Estimates, from a fitted model

Table. ML-estimated E_g [eV].
Sr2NdNb0.85Ta0.15O6 [C2/m]: 3.94
K4O4Ti: 4.11
Ga2HgO2Se2: 2.15
NaErS0.04Se1.96: 3.11
Cs2MgSn3Te8: 1.06
HgS0.94O0.06: 1.65
As4Br6Cd0.75Hg6.75: 1.74
La0.2Au0.8F3: 3.19
SiSe0.16O1.84: 6.19
Eu3Bi0.95P0.05O6: 2.85
Ge0.11Sn0.89Sb2Te4: 0.35
Ho3Mg0.5Sn0.03Si0.97S7 [P63]: 2.67
In0.995Si0.005Se: 1.33
BaGe2N4Sr: 3.28
Cs2FSe8: 1.84
Na4P2Zn: 1.67